# ML estimates for real and hypothetical materials (not calculations)

[ML-r²SCAN+rVV10 with HSE06 band edges] Cu(001) on NaF(001) (rock salt structure): electron barrier = 3.98 eV
[ML-r²SCAN+rVV10 with HSE06 band edges] Sn-terminated SrSnO3 (010)/V (110) interface: electron barrier = 0.07 eV
[ML-r²SCAN+rVV10 with HSE06 band edges] HfGeO4 (001)/Mo (110) interface: electron barrier = 1.95 eV
[ML-r²SCAN+rVV10 with HSE06 band edges] ThO2 (111)/Pt (111) interface: electron barrier = 3.35 eV
[ML-r²SCAN+rVV10 with HSE06 band edges] YPO4 (100)/Ca (111) interface: electron barrier = 2.25 eV
[ML-r²SCAN+rVV10 with HSE06 band edges] NaCl (001)/Al (111) interface: electron barrier = 2.82 eV
[ML-r²SCAN+rVV10 with HSE06 band edges] polar orthorhombic hafnia-structured ZrO2 (100)/CuZn (110) interface: electron barrier = 1.30 eV
[ML-r²SCAN+rVV10 with HSE06 band edges] Y2Si2O7 (111)/Ir (111) interface: electron barrier = 3.03 eV
[ML-r²SCAN+rVV10 with HSE06 band edges] KBr (001)/CuPd (110) interface: electron barrier = 2.36 eV
[ML-r²SCAN+rVV10 with HSE06 band edges] ZnO (10−10)/Ir (111) interface: electron barrier = 0.52 eV
[ML-r²SCAN+rVV10 with HSE06 band edges] Ta(110) on Mg-ended KMgF3(001) (cubic perovskite structure): electron barrier = 3.54 eV
[ML-r²SCAN+rVV10 with HSE06 band edges] Li3PO4 (110)/Cu3Au (111) interface: electron barrier = 4.86 eV